Predictions of a model fitted to DFT (not simulated directly)

As2 Au1 Si3 (Imm2); ML-r²SCAN; vibrational free energy (50 K): 42.7 meV/atom
Br1 C2 Cs1 Ni1 O2 (I4/mmm); ML-r²SCAN; vibrational free energy (50 K): 75.2 meV/atom
Co2 O6 Sb1 Zn1 (P1); ML-r2SCAN+U; vibrational free energy (50 K): 66.3 meV/atom
In1 Nb1 O6 Sr2 (Fm-3m); ML-r²SCAN; vibrational free energy (50 K): 55.6 meV/atom
F1 O1 Yb1 (C2/c); ML-r2SCAN+rVV10; vibrational free energy (50 K): 53.5 meV/atom
B1 In1 Li2 Se4 (I-4); ML-r²SCAN; vibrational free energy (50 K): 43.4 meV/atom
Ba2 O6 Sb1 V1 (R3); ML-r²SCAN; vibrational free energy (50 K): 55.2 meV/atom
K2Rb2Ti2CoCl12 (P1); ML-r2SCAN+U+rVV10; vibrational free energy (50 K): 26.9 meV/atom
B2 C2 Ca1 O8 (Pnma); ML-r²SCAN; vibrational free energy (50 K): 123.2 meV/atom
Al1 Co2 Cr2 Ga1 Ni2 (P1); ML-r²SCAN; vibrational free energy (50 K): 41.1 meV/atom
Gd1 O8 Ta2 Y1 (P-42m); ML-r²SCAN; vibrational free energy (50 K): 66.1 meV/atom
CaSi(BO3)2 (R-3); ML-r²SCAN; vibrational free energy (50 K): 110.0 meV/atom
tricalcium magnesium disilicate (C2/c); ML-r²SCAN; vibrational free energy (50 K): 78.2 meV/atom
SrTi5Ga4Sb4 (Cmcm); ML-r²SCAN; vibrational free energy (50 K): 29.7 meV/atom
BeMgGe2As4 (I-4); ML-r²SCAN; vibrational free energy (50 K): 41.1 meV/atom
C20H20NiN2O8 (P-1); ML-r2SCAN+rVV10; vibrational free energy (50 K): 204.8 meV/atom
ordered AlSn0.5Si1.5 (Pmmn); ML-r²SCAN; vibrational free energy (50 K): 48.2 meV/atom
As1 Te1 Zr1 (Pnma); ML-r2SCAN+rVV10; vibrational free energy (50 K): 28.4 meV/atom
F2 O6 P2 Pd1 (P-3); ML-r2SCAN+rVV10; vibrational free energy (50 K): 92.8 meV/atom
KIn2Ag3B2Se8 (I4mm); ML-r²SCAN; vibrational free energy (50 K): 30.2 meV/atom
TmNiSb (F-43m); ML-r²SCAN; vibrational free energy (50 K): 26.0 meV/atom
Ni11O18 (C2/m); ML-r2SCAN+U; vibrational free energy (50 K): 79.8 meV/atom
ordered Mg0.25Zn0.75O (Pmn21); ML-r²SCAN; vibrational free energy (50 K): 63.0 meV/atom
InGaSe3 (Cmc21); ML-r2SCAN+rVV10; vibrational free energy (50 K): 25.7 meV/atom